GeSbSe3 (R3m) | ML-PBEsol + SOC | electrical resistivity at 300 K 61 μΩ-cm
Sc3Pt4 (R-3) | ML-r2SCAN | electrical resistivity at 300 K 40 μΩ-cm
TmAu12 (I4/mmm) | ML-r2SCAN | electrical resistivity at 300 K 16 μΩ-cm
La6Zr14Sc3SiS32 (C2/m) | ML-r2SCAN | electrical resistivity at 300 K 150 μΩ-cm
Ba2PtGe3 (P6/mmm) | ML-r2SCAN | electrical resistivity at 300 K 55 μΩ-cm
In16Ga6Sn4Pt3Au3 (P4mm) | ML-PBEsol | electrical resistivity at 300 K 26 μΩ-cm
Co2VGa (P4/mmm) | ML-PBEsol | electrical resistivity at 300 K 31 μΩ-cm
Ti12V3In2Ga2Co5 (R3m) | ML-PBEsol + SOC | electrical resistivity at 300 K 168 μΩ-cm
ZrNb6In (R-3m) | ML-PBEsol + SOC | electrical resistivity at 300 K 63 μΩ-cm
Zr3Co2Cu4Ge3 (P-62m) | ML-PBEsol + SOC | electrical resistivity at 300 K 89 μΩ-cm
ordered Hf0.5Ti1.5CSb (P3m1) | ML-r2SCAN | electrical resistivity at 300 K 27 μΩ-cm
Bi4AsSe3 (Pm-3m) | ML-r2SCAN | electrical resistivity at 300 K 43 μΩ-cm
Cu3Sn (Pmmn) | ML-r2SCAN | electrical resistivity at 300 K 6 μΩ-cm
TiZr2As (Cmc2_1) | ML-r2SCAN | electrical resistivity at 300 K 103 μΩ-cm
TmSnP (P6_3/mmc) | ML-r2SCAN | electrical resistivity at 300 K 30 μΩ-cm
Mg5Tc2 (I4/mmm) | ML-r2SCAN | electrical resistivity at 300 K 20 μΩ-cm
FeAl4 (Im-3m) | ML-r2SCAN | electrical resistivity at 300 K 36 μΩ-cm
Mn6Mo3P4N4 (P6_3/mmc) | ML-PBEsol | electrical resistivity at 300 K 131 μΩ-cm
Y2Co3IrP4 (R-3m) | ML-r2SCAN | electrical resistivity at 300 K 32 μΩ-cm
Sr2Au6Ge3 (R-3c) | ML-r2SCAN | electrical resistivity at 300 K 97 μΩ-cm
DyAs4B (P6/mmm) | ML-r2SCAN | electrical resistivity at 300 K 34 μΩ-cm
Sm3Ta2N4 (C2/m) | ML-r2SCAN | electrical resistivity at 300 K 52 μΩ-cm
CaGa4Ag7 (Pnma) | ML-r2SCAN | electrical resistivity at 300 K 27 μΩ-cm
Ti4ScB4 (C2/m) | ML-PBEsol | electrical resistivity at 300 K 31 μΩ-cm